Estimates, from a fitted model

Columns: ML-estimated formation enthalpy [eV/atom]; ML-estimated thermal conductivity κ [W/(m K)]
ZnH₂, 0.04 5.01
AsCl₅, -0.59 1.33
Pr₂K₅As₃S₁₀, -1.31 0.75
RbMg5Si4, -0.19 3.06
GaSe2 (Fm-3m), -0.58 1.93
CuV, 0.05 34.8
Sr₃Ba₇As₂F₃₀, -3.69 1.06
TlO₂ (Fd3̄m), -0.57 5.4
Sn₂I₂O₉, -1.02 2.13
Mg₁₇Y₂, -0.08 34.5
Ce2ZnIr2Pb, -0.69 1.63
VGe₂, -0.17 10.2
NaSm0.7Nd0.3S2 (R-3m), -2.06 2.16
AlBCr, -0.36 15.3
Re₃Cu₂Li₃GeO₁₆, -1.73 1.97
GeOCl2, -1.31 2.31
CsTaF6, -3.43 1.12
K₃B₅SO₁₂, -2.45 2.12
HgNd₂ (I4/mcm), -0.40 7.4
Zr5Ru2, -0.39 6.0
Ce2Ga, -0.46 3.46
LiCd2O2, -1.43 4.68
Tl₂Hf₃S₉, -1.29 1.23
CaH4Br2O2, -1.52 1.45